Estimates, from a fitted model

ML-estimated bandgap [eV]
Ba2Li2Ge2O7 | 5.24
In0.95Al0.05Sb | 0.31
Gd1.85Co0.15O3 | 4.34
CuVSe2 | 0.58
Dy0.25Gd0.75NbO4 | 4.78
Rb2Cu(MoO4)2 | 2.16
Pb0.99Sn0.01I2 | 2.49
Cs2Cd5As4 | 0.63
FeGe0.02Si0.98N2 [P63/mmc] | 1.80
Ag2In1.98Tm0.02SnSe6 | 1.31
Ga0.88B0.12N | 3.57
KYb0.5Dy0.5Se2 [R-3m] | 2.01
Sc2Te6Ge3 | 0.46
HgBi4Pb2S9 | 1.06
CeKW2O8 [C2/c] | 3.08
Zn0.4Ga0.6P0.7S0.3 | 2.34
Ca1.564Yb0.2H2.529Br | 2.40
AgPb0.92Ga0.08Se2 [I-42d] | 0.64
Ag2GaS4Sb | 2.12
Sr1.812H2.618F0.1Cl0.9 | 3.46
K4MgP2 | 1.40
CsBaBr2.61F0.39 | 6.56
La5MnCoSb3O18 | 2.15
N0.01Fe0.99I3O9 | 2.15
CdGaBiTe | 0.31
P3S8Hg6Br7 | 2.69
Ba3Sn0.9Bi2.1Se8 | 0.81
Ba2.5Cd0.5Sb2S7 | 1.99
Sr2YBiO6 | 2.72
Ga12Si5C14 | 2.12
Cu2Zr(PSe3)2 | 1.30
BaLiN | 1.24